# A fitted model's guesses for real and hypothetical materials (not simulated directly)

## RbCrO3F (P21/c), (010) surface, from the bulk band edges
ML-DFT (r2SCAN) results
ionization potential: 7.76 eV

## (10-1) monoclinic O5 Sb2 Sr2 surface (C2/c), from the bulk band edges
ML-hybrid DFT (HSE06) results
ionization potential: 5.05 eV

## (30-2) monoclinic Mo1 O5 Tc1 surface (C2), from the bulk band edges
ML-hybrid DFT (HSE06) results
ionization potential: 7.43 eV

## K2Li2ThS4 (C2/m), (20-1) surface, from the bulk band edges
ML-DFT (r2SCAN) results
ionization potential: 4.37 eV